A fitted model's guesses for known or invented materials (not calculations)

ML-r²SCAN gives the In/amorphous Al2O3 interface (remark: a learned potential made the glass; this method failed a lab check) a WF_eff of 3.90 eV.